a-Si$_{0.77}$Al$_{0.23}$O$_{0.962}$N$_{0.615}$ / ML-r2SCAN meta-GGA (remark: a learned potential made the glass) / predicted energy gap including band tails 3.71 eV
amorphous As37Ga25S27Se11 / ML-r2SCAN+D3 (remark: a learned potential made the glass) / predicted band gap (tail states excluded) 1.72 eV
a-Se$_{17}$Te$_{83}$ / ML-HSE06 hybrid DFT (remark: a learned potential made the glass) / predicted band gap (tail states excluded) 1.15 eV
a-Si$_{0.63}$Ta$_{0.37}$O$_{1.814}$N$_{0.247}$ / ML-HSE06 hybrid DFT (remark: a learned potential made the glass) / predicted energy gap including band tails 3.91 eV
a-Si$_{0.58}$Al$_{0.28}$Y$_{0.14}$O$_{0.99}$N$_{0.533}$ / ML-r2SCAN meta-GGA (remark: a learned potential made the glass) / predicted energy gap including band tails 3.53 eV
amorphous Si42Ta31Al20Zr7 oxynitride with 16% N / ML-HSE06 hybrid DFT (remark: a learned potential made the glass) / predicted energy gap including band tails 3.90 eV
a-Te$_{34}$Ge$_{18}$Si$_{16}$S$_{32}$ / ML-HSE06 hybrid DFT (remark: a learned potential made the glass) / predicted band gap (tail states excluded) 1.91 eV
a-Al$_{0.75}$La$_{0.25}$O$_{0.947}$N$_{0.368}$ / ML-r2SCAN meta-GGA (remark: a learned potential made the glass) / predicted energy gap including band tails 2.94 eV
amorphous 83.7SiO$_{2}$–16.3Ta$_{2}$O$_{5}$ (mol%) / ML-HSE06 hybrid DFT (remark: a learned potential made the glass) / predicted energy gap including band tails 5.36 eV
amorphous 39.5La$_{2}$O$_{3}$–28.6Al$_{2}$O$_{3}$–31.9SiO$_{2}$ (mol%) / ML-HSE06 hybrid DFT (remark: a learned potential made the glass) / predicted energy gap including band tails 5.39 eV
a-As$_{22}$Ge$_{16}$Si$_{10}$Te$_{52}$ / ML-r2SCAN+D3 (remark: a learned potential made the glass) / predicted band gap (tail states excluded) 1.08 eV
amorphous Se47Mg35Ta18 oxynitride with 23% N / ML-r2SCAN meta-GGA (remark: a learned potential made the glass) / predicted energy gap including band tails 2.63 eV
a-Ga$_{0.53}$La$_{0.47}$O$_{0.83}$N$_{0.447}$ / ML-r2SCAN meta-GGA (remark: a learned potential made the glass) / predicted energy gap including band tails 2.60 eV
amorphous 53MgO–27SiO$_{2}$–20TiO$_{2}$ (mol%) / ML-HSE06 hybrid DFT (remark: a learned potential made the glass) / predicted energy gap including band tails 4.60 eV
a-Ge$_{0.53}$Sc$_{0.47}$O$_{1.074}$N$_{0.46}$ / ML-HSE06 hybrid DFT (remark: a learned potential made the glass) / predicted energy gap including band tails 3.87 eV
a-Ga$_{0.61}$Sr$_{0.39}$O$_{0.901}$N$_{0.269}$ / ML-HSE06 hybrid DFT (remark: a learned potential made the glass) / predicted energy gap including band tails 3.26 eV
a-Ga$_{23}$Te$_{47}$Ge$_{30}$ / ML-r2SCAN+D3 (remark: a learned potential made the glass) / predicted band gap (tail states excluded) 1.17 eV
a-Si$_{0.42}$Al$_{0.41}$Sr$_{0.17}$O$_{1.162}$N$_{0.309}$ / ML-HSE06 hybrid DFT (remark: a learned potential made the glass) / predicted energy gap including band tails 4.37 eV
amorphous Si70Cd16Ti9Mg5 oxide / ML-r2SCAN meta-GGA (remark: a learned potential made the glass) / predicted energy gap including band tails 3.34 eV
a-Al$_{0.44}$Si$_{0.39}$Ta$_{0.17}$O$_{1.052}$N$_{0.542}$ / ML-HSE06 hybrid DFT (remark: a learned potential made the glass) / predicted energy gap including band tails 3.72 eV
amorphous Ge15S71Se14 / ML-HSE06 hybrid DFT (remark: a learned potential made the glass) / predicted band gap (tail states excluded) 3.00 eV
a-As$_{15}$Se$_{85}$ / ML-HSE06 hybrid DFT (remark: a learned potential made the glass) / predicted band gap (tail states excluded) 2.16 eV
a-Si$_{0.8}$Y$_{0.2}$O$_{1.031}$N$_{0.58}$ / ML-r2SCAN meta-GGA (remark: a learned potential made the glass) / predicted energy gap including band tails 3.58 eV
amorphous As24Se15Ga12S49 / ML-r2SCAN+D3 (remark: a learned potential made the glass) / predicted band gap (tail states excluded) 1.74 eV
a-Ge$_{16}$Sb$_{8}$As$_{76}$ / ML-HSE06 hybrid DFT (remark: a learned potential made the glass) / predicted band gap (tail states excluded) 1.61 eV
amorphous Si56Ta44 oxide / ML-HSE06 hybrid DFT (remark: a learned potential made the glass) / predicted energy gap including band tails 5.14 eV
a-As$_{27}$Ga$_{20}$Te$_{32}$S$_{21}$ / ML-r2SCAN+D3 (remark: a learned potential made the glass) / predicted band gap (tail states excluded) 1.27 eV
a-Te$_{17}$Si$_{14}$Se$_{69}$ / ML-r2SCAN+D3 (remark: a learned potential made the glass) / predicted band gap (tail states excluded) 1.52 eV
amorphous 50.9SrO–33.5SiO$_{2}$–15.6Ta$_{2}$O$_{5}$ (mol%) / ML-HSE06 hybrid DFT (remark: a learned potential made the glass) / predicted energy gap including band tails 5.15 eV
amorphous 44.1Al$_{2}$O$_{3}$–26.1Ta$_{2}$O$_{5}$–9.9Nb$_{2}$O$_{5}$–19.8SiO$_{2}$ (mol%) / ML-r2SCAN meta-GGA (remark: a learned potential made the glass) / predicted energy gap including band tails 3.49 eV
a-As$_{27}$Ga$_{16}$Te$_{57}$ / ML-HSE06 hybrid DFT (remark: a learned potential made the glass) / predicted band gap (tail states excluded) 1.40 eV
a-As$_{32}$Ge$_{13}$Se$_{26}$S$_{29}$ / ML-r2SCAN+D3 (remark: a learned potential made the glass) / predicted band gap (tail states excluded) 1.88 eV